- Sn(101)/ML GeSe contact: ML-r2SCAN+rVV10 unrelaxed separation energy per unit area 0.5 J m-2
- Td-MoTe₂/ML α-In₂Se₃ (tetrahedral In down) contact: ML-r2SCAN+rVV10 unrelaxed separation energy per unit area 0.2 J m-2
- Hf(0001)/ML GaSe contact: ML-r2SCAN+rVV10 unrelaxed separation energy per unit area 4.3 J m-2
- monolayer SnS2 on Zn(0001): ML-r2SCAN+rVV10 unrelaxed separation energy per unit area 0.5 J m-2
- monolayer WSSe (Se side down) on Pd(110): ML-r2SCAN+rVV10 unrelaxed separation energy per unit area 1.3 J m-2
- Pt(100)/ML BiOI contact: ML-r2SCAN+rVV10 unrelaxed separation energy per unit area 1.0 J m-2
- Ag(110)/ML InSe contact: ML-r2SCAN+rVV10 unrelaxed separation energy per unit area 0.6 J m-2
- monolayer GaSe on CuZn(110): ML-r2SCAN+rVV10 unrelaxed separation energy per unit area 0.3 J m-2
- monolayer h-BN on ZrSiTe: ML-r2SCAN+rVV10 unrelaxed separation energy per unit area 0.3 J m-2
- monolayer arsenene on HfN(100): ML-r2SCAN+rVV10 unrelaxed separation energy per unit area 1.7 J m-2
- V(110)/ML PtS₂ contact: ML-r2SCAN+rVV10 unrelaxed separation energy per unit area 5.0 J m-2
- monolayer BiOBr on V(110): ML-r2SCAN+rVV10 unrelaxed separation energy per unit area 1.1 J m-2
- Ni(100)/ML WSSe (Se side down) contact: ML-r2SCAN+rVV10 unrelaxed separation energy per unit area 1.3 J m-2
- Au(100)/ML MoSSe (Se side down) contact: ML-r2SCAN+rVV10 unrelaxed separation energy per unit area 0.7 J m-2
- VS₂/ML InSe contact: ML-r2SCAN+rVV10 unrelaxed separation energy per unit area 0.3 J m-2
- Ni(111)/ML SnO contact: ML-r2SCAN+rVV10 unrelaxed separation energy per unit area 1.8 J m-2
- monolayer phosphorene on CoSi2(111): ML-r2SCAN+rVV10 unrelaxed separation energy per unit area 1.3 J m-2
- Ag(100)/ML BiOI contact: ML-r2SCAN+rVV10 unrelaxed separation energy per unit area 0.5 J m-2
- Cu(111)/ML ZrS₂ contact: ML-r2SCAN+rVV10 unrelaxed separation energy per unit area 1.2 J m-2
- monolayer WSSe (S side down) on graphite: ML-r2SCAN+rVV10 unrelaxed separation energy per unit area 0.3 J m-2
- monolayer ZrS2 on Mo(111): ML-r2SCAN+rVV10 unrelaxed separation energy per unit area 2.6 J m-2
- Pt₃Sn(111)/ML GeSe contact: ML-r2SCAN+rVV10 unrelaxed separation energy per unit area 1.7 J m-2
- 1T-TaS₂/ML MoTe₂ contact: ML-r2SCAN+rVV10 unrelaxed separation energy per unit area 0.3 J m-2
- Ir(111)/ML SnSe₂ contact: ML-r2SCAN+rVV10 unrelaxed separation energy per unit area 2.8 J m-2
- Zr(0001)/ML BiOCl contact: ML-r2SCAN+rVV10 unrelaxed separation energy per unit area 4.9 J m-2
- TiC(100)/ML Sb₂Te₃ contact: ML-r2SCAN+rVV10 unrelaxed separation energy per unit area 0.5 J m-2
- monolayer SnSe on Sn(100): ML-r2SCAN+rVV10 unrelaxed separation energy per unit area 0.6 J m-2
- monolayer WS2 on Ru(0001): ML-r2SCAN+rVV10 unrelaxed separation energy per unit area 1.5 J m-2
- Ti₂CCl₂/ML WSSe (S side down) contact: ML-r2SCAN+rVV10 unrelaxed separation energy per unit area 0.3 J m-2
- HfSiS/ML Bi₂Se₃ contact: ML-r2SCAN+rVV10 unrelaxed separation energy per unit area 0.3 J m-2
- VSe₂/ML PtS₂ contact: ML-r2SCAN+rVV10 unrelaxed separation energy per unit area 0.3 J m-2
- Os(101̄0)/ML PdSe₂ contact: ML-r2SCAN+rVV10 unrelaxed separation energy per unit area 4.6 J m-2